Rough figures, taken from calculations and perturbed at random

## bixbyite Y2O3, 1NN complex of Si on the Y sublattice with the Al-on-Y substitution
approximate HSE06 results
remark: the host may rearrange around Al_Y–Si_Y(+3)
binding energy of the +3 complex: 0.67 eV

## 4H-SiC, Ti on Si's site next to interstitial N
approximate HSE06 results
remark: Ti_Si–N_i can rearrange into a lower defect; N_i can rearrange into a lower defect
binding energy with pair and constituents neutral: 1.15 eV

## diamond-cubic Ge, hydrogen interstitial next to an extra, interstitial hydrogen atom
approximate HSE06 results
E_B (neutral): 2.81 eV

## c-In2O3, vacancy on the In sublattice directly beside substitutional N on the O site
approximate HSE06 results
binding energy of the complex formed via N_O(+2) + v_In(0) → N_O–v_In(+2): 5.51 eV

## Hf0.5Zr0.5O2 in hafnia's polar orthorhombic form, with Hf and Zr in alternate (001) planes, nearest-neighbour pair of the V_Hf defect and F occupying one O site
approximate HSE06 results
remark: the host may rearrange around F_O–v_Hf(0); F_O–v_Hf can rearrange into a lower defect; v_Hf(0) can rearrange into a lower defect; the host may rearrange around v_Hf(0); v_Hf can rearrange into a lower defect
binding energy (positive if they attract) (between neutral defects): 4.61 eV

## monoclinic HfO2, N in place of one O atom beside an Al_Hf substitution
approximate HSE06 results
remark: Al_Hf–N_O(+4) has rearranged away from the named sites
pair binding energy at total charge +4: 3.19 eV

## rutile SnO2, Ga on Sn's site next to Sb on Sn's site
approximate HSE06 results
energy gain upon Ga_Sn(-1) + Sb_Sn(+1) → Ga_Sn–Sb_Sn(0): 1.25 eV

## monoclinic ZrO2, 1NN complex of a single F interstitial with the Sc-on-Zr substitution
approximate HSE06 results
remark: Sc_Zr–F_i(0) can rearrange into a lower defect; the host may rearrange around Sc_Zr–F_i(0); Sc_Zr–F_i can rearrange into a lower defect; the host may rearrange around F_i(0); F_i can rearrange into a lower defect
binding energy for all-neutral constituents: 1.34 eV